Compound, Symmetry, Functional, Formation enthalpy [eV per atom]
SrGa2Bi2, R-3m, ML-r2SCAN meta-GGA, -0.45
rhombohedral CuZnPO4, R3, ML-HSE06 hybrid DFT, -1.75
orthorhombic Sc8InSn, Immm, ML-revTPSS, -0.26
BaLa2GeTe5, Ima2, ML-r²SCAN+rVV10, -1.51
hexagonal Sc2Cr6N9, P6_3/mcm, ML-r2SCAN meta-GGA, -0.93
trigonal W3MoTe4Se4, P3m1, ML-r²SCAN+rVV10, -0.36
monoclinic Ra8Cu8O17, C2/m, ML-r2SCAN meta-GGA, -1.73
orthorhombic La2InGe, Pbcm, ML-r²SCAN+rVV10, -0.81
Sm2Th2UO10, R-3m, ML-r2SCAN meta-GGA, -3.87
CaNbO3F, P1, ML-r2SCAN meta-GGA, -3.36
tetragonal RhNi2Au3, P4/mmm, ML-r2SCAN meta-GGA, 0.11
hexagonal HfTiGe, P-62m, ML-r2SCAN meta-GGA, -0.74
tetragonal Sc3RhAu2, P4/mmm, ML-r2SCAN meta-GGA, -0.91
orthorhombic Sc2Cd6InCo, Cmcm, ML-r2SCAN meta-GGA, -0.15
cubic Ir3Ga, Pm-3m, ML-OFR2, -0.10
CsNaTi2At4I4, P2/m, ML-r²SCAN+U+rVV10, -1.08